Formula & Space group & Functional & Result \\
\hline
C₄P₄Si & P6₃mc, no. 186 & ML-r2SCAN & average linear thermal expansion coefficient at 300 K 3.4 ppm/°C \\
Y12Ni6Ge & Im-3 & ML-r2SCAN & average linear thermal expansion coefficient at 300 K 12.0 ppm/°C \\
Ge₃P₄ & I4̄3d, no. 220 & ML-r2SCAN, quasi-harmonic to first order & mean linear thermal expansion coefficient at 300 K from r2SCAN 7.2 ppm/°C \\
Al₂Pt & Fm3̄m, no. 225 & ML-r2SCAN & average linear thermal expansion coefficient at 300 K 9.0 ppm/°C \\
gersdorffite-P213 (AsNiS) & - & ML-r2SCAN & average linear thermal expansion coefficient at 300 K 10.9 ppm/°C \\
ordered Sr₂NI₀.₅Br₀.₅ & C2/c, no. 15 & ML-r2SCAN & average linear thermal expansion coefficient at 300 K 15.8 ppm/°C \\
Au₆Ba₁₄N₃ & P3m1, no. 156 & ML-r2SCAN & average linear thermal expansion coefficient at 300 K 16.8 ppm/°C \\
B₂Hf₉LiN₅ & P4₂/mnm, no. 136 & ML-r2SCAN & average linear thermal expansion coefficient at 300 K 6.5 ppm/°C \\
AgEu₂NTe₂ & R3̄m, no. 166 & ML-r2SCAN+rVV10, quasi-harmonic to first order & mean linear thermal expansion coefficient at 300 K from r2SCAN 13.4 ppm/°C \\
CaO₃Ru & Cmcm, no. 63 & ML-r2SCAN & average linear thermal expansion coefficient at 300 K 7.7 ppm/°C \\
B₂Zr & P6/mmm, no. 191 & ML-r2SCAN, quasi-harmonic to first order & mean linear thermal expansion coefficient at 300 K from r2SCAN 5.0 ppm/°C \\
Mg3Ti6VSbN8 & P-6m2 & ML-r2SCAN, quasi-harmonic to first order & mean linear thermal expansion coefficient at 300 K from r2SCAN 9.0 ppm/°C \\
Mg₁₂MnY₄ & Im3̄m, no. 229 & ML-r2SCAN, quasi-harmonic to first order & mean linear thermal expansion coefficient at 300 K from r2SCAN 16.5 ppm/°C \\
N₂O₂S₂Se & C2/c, no. 15 & ML-r2SCAN & average linear thermal expansion coefficient at 300 K 28.4 ppm/°C \\
O₃₁V₁₃ & P6̄, no. 174 & ML-r2SCAN, quasi-harmonic to first order & mean linear thermal expansion coefficient at 300 K from r2SCAN 6.0 ppm/°C \\
CrO₃ & P2₁/m, no. 11 & ML-r2SCAN+rVV10 & average linear thermal expansion coefficient at 300 K 22.2 ppm/°C \\